Formula & Space group & Functional & Predicted electronic band gap [eV] \\
\hline
RbBaTa$_{2}$O$_{6}$ & Fm$\bar{3}$m, no. 225 & ML-r²SCAN+rVV10 & 0.0 \\
SrZnSn3 & I4mm & ML-r²SCAN & 0.0 \\
TaNi12Sn3 & P4/mmm & ML-r²SCAN & 0.0 \\
RaCaS$_{2}$ & Fd$\bar{3}$m, no. 227 & ML-r²SCAN & 2.6 \\